Approximate values: calculated results with some random noise added.

With approximate HSE06, the pair binding energy for (Ga_Hf–Ti_Hf)³⁻ formed from Ga_Hf¹⁻ + Ti_Hf²⁻ (> 0 is attractive) for the Ti_Hf-Ga_Hf complex in ordered Hf0.5Zr0.5O2 (Pc, monoclinic, an ordered alloy) is -0.1 eV.
The Em (3D) for Ta hopping between interstitial positions in GaP (F-43m, cubic, zinc-blende, neutral charge state, unpaired electrons: 1) (remark: The search reached its limit of time before it had tried every likely hop, so a lower path is likelier than usual; If the spin changes on the way, to 3 unpaired electrons, the barrier in r2SCAN could be as low as 1.66 eV; If the spin changes on the way, to 3 unpaired electrons, the barrier in HSE06 could be as low as 1.70 eV), according to approximate HSE06, is 1.8 eV.
The approximate r2SCAN+rVV10 with HSE06 band edges data give the conduction band offset (SnO relative to HfSeS) for the 2D heterostructure SnO/HfSeS as about 2.50 eV.
In the case of C on O's site next to F on O's site in beta-Ga2O3 (C2/m), the minimum energy found with respect to the nearest pair for charge -1 and defect–defect distance 4.01 Å from approximate r2SCAN is about 0.7 eV.
With exchange and correlation described by approximate HSE06, the pair binding energy for (C_N–Li_i)⁰ formed from C_N¹⁻ + Li_i¹⁺ (> 0 is attractive) for the Li_i-C_N complex in wurtzite GaN (P63mc, hexagonal) is about 0.70 eV.
Entry for S_Ge or S_Si at the Si0.5Ge0.5/Si(111) interface (1.95×10¹⁴ per cm²) (remark: the alloy is an ordered stand-in): approximate r2SCAN energy of segregation from the silicon interior to the interface = -0.1 eV.
The upper limit of the migration energy for three-dimensional diffusion for Ti migration by the interstitial mechanism in GeO2 (P3121, α-quartz, charge +4), according to approximate r2SCAN, is about 1.78 eV.
In this work, the E_seg (bulk → site) for C for Ge in the film (site 24, with 7 Ti as neighbours) at a contact of amorphous Ti0.50(Si,Ge)0.50 on Si0.5Ge0.5, wide sample 6 at the approximate HSE06 + spin-orbit coupling level is -0.4 eV.
With approximate HSE06, the metastable transition level ε(4-/5-) measured from the VBM for F on O's site next to Si on Hf's site in HfZrO4 (Pc, an ordered alloy) (remark: some electrons of F_O–Si_Hf(-5) may be the host's own; F_O–Si_Hf(-5) may not be converged) is 5.66 eV.
The short answer is that the approximate HSE06 + spin-orbit coupling conduction band offset (Al0.9375Ga0.0625As0.5Sb0.5 relative to GaAs0.5625Sb0.4375) for the GaSb0.4375As0.5625/Al0.9375Ga0.0625As0.5Sb0.5 interface, strained to InP (001) is 0.39 eV.
For the transition level ε(0/2-) measured from the VBM for Si on N's site next to a vacancy of N in beta-Si3N4 (P63/m), the approximate HSE06 value is about 3.4 eV.
The interface segregation energy with respect to a bulk-like site in In0.5Ga0.5P obtained with approximate HSE06 for the In0.5Al0.5P/In0.5Ga0.5P(001) heterostructure with an interfacial P atom replaced by Bi (1.55×10¹⁴ per cm²) is 0.04 eV.
The value we adopt for the approximate PBE0 pair binding energy for (Hf_In–Zn_Ga)⁰ formed from Hf_In¹⁺ + Zn_Ga¹⁻ (> 0 is attractive) of the Zn_Ga-Hf_In complex in GaInO4Zn (P2/m, monoclinic, an ordered alloy) is about -0.23 eV.
The value we adopt for the approximate r2SCAN minimum energy found with respect to the nearest pair for charge 0 and defect–defect distance 3.57 Å of Sr on Hf's site next to a vacancy of O in monoclinic HfO2 (P21/c) is about 0.83 eV.
With approximate HSE06, the dopant energy on the Ge sublattice deep inside Si0.5Ge0.5, relative to the primary interface site for C_Ge or C_Si at the Si0.5Ge0.5/Si(001) interface (1.69×10¹⁴ per cm²) (remark: the alloy is an ordered stand-in) is 0.16 eV.
For the dopant energy on the N sublattice deep inside GaN, relative to the primary interface site for the In0.25Ga0.75N/GaN(0001) heterostructure with an interfacial N atom replaced by As (2.85×10¹⁴ per cm²), the approximate HSE06 value is about 0.43 eV.
For the Hf_In-C_O complex in bixbyite In2O3 (remark: C_O–Hf_In(+7) may not be converged; the host may rearrange around C_O–Hf_In(+5); C_O–Hf_In(+5) may not be converged), the transition level ε(7+/5+) measured from the VBM at the approximate r2SCAN level of theory is about 0.07 eV.
Q: What is the approximate r2SCAN+rVV10 unrelaxed W_sep for the TaN(110)/single-layer SnS2 junction (remark: the sheet didn't stay whole)? A: about 6.8 J m⁻².
